Values estimated by a neural network:

Ba2 S1 Te1 (space group P3m1, #156) by ML-r2SCAN+rVV10 -> electron mass (in the ab plane) 0.51 m_e
Sc6Si4Sn2O21 (space group P63/m) by ML-r2SCAN+rVV10 -> electron mass (in the ab plane) 4.2 m_e
Ba5Er8Zn4O21 (space group I4/m) by ML-r2SCAN meta-GGA -> electron mass (in the ab plane) 4.3 m_e
At1 Ba2 F2 I1 (space group P4mm, #99) by ML-r2SCAN+rVV10 -> electron mass (in the ab plane) 0.44 m_e